Estimates for ideal, clean interfaces

Compound & Theory & Remark & Work of separation [J/m²] \\
\hline
P4/mbm Nb3Si2(110) on I4/mcm V5Si3(101) & ML-estimated r2SCAN+rVV10 & - & 4.92 \\
Cmcm TiSi2(010) on P6/mmm YCo5(0001) & ML-estimated r2SCAN+rVV10 & - & 4.35 \\
Fm-3m HfB12(110) on Pm-3m BaSnO3(110) & ML-estimated r2SCAN+rVV10 & this method failed a lab check: work of separation & 3.29 \\
tetragonal Sn(100)/β-Li$_3$Sb(110) interface & ML-estimated r2SCAN+rVV10 & this method failed a lab check: work of separation & 0.78 \\